single-layer BiOCl supported on VTe2 by ML-r2SCAN+rVV10 → energy per unit area to separate the interface into unrelaxed slabs 0.22 J/m2
monolayer GaTe on ZrC(100) by ML-r2SCAN+rVV10 → energy per unit area to separate the interface into unrelaxed slabs 0.44 J/m2
single-layer BiOBr supported on Os(0001) by ML-r2SCAN+rVV10 → energy per unit area to separate the interface into unrelaxed slabs 0.50 J/m2
monolayer h-BN on Cd(0001) by ML-r2SCAN+rVV10 → energy per unit area to separate the interface into unrelaxed slabs 0.32 J/m2
single-layer ZrSe3 supported on Pt3Sn(111) by ML-r2SCAN+rVV10 → energy per unit area to separate the interface into unrelaxed slabs 1.42 J/m2
monolayer α-In2Se3 (tetrahedral In down) on Re(0001) by ML-r2SCAN+rVV10 → energy per unit area to separate the interface into unrelaxed slabs 3.04 J/m2
monolayer MoTe2 on NbN(100) by ML-r2SCAN+rVV10 → energy per unit area to separate the interface into unrelaxed slabs 1.15 J/m2
single-layer GaSe supported on Bi(0001) by ML-r2SCAN+rVV10 → energy per unit area to separate the interface into unrelaxed slabs 0.23 J/m2